crystal  symmetry  system  method  result
lanthanum oxyorthosilicate (101̄)/argon(100) interface  -  -  ML-r2SCAN+rVV10 with HSE06 band edges  valence offset (film less substrate) 4.26 eV
KSc₃Te₅  C2/m, no. 12  temperature: 300  ML-DFT-r2SCAN  mean lattice thermal conductivity with one isotope of each element at 300 K by the Boltzmann equation in r2SCAN 1.08 W/(m K)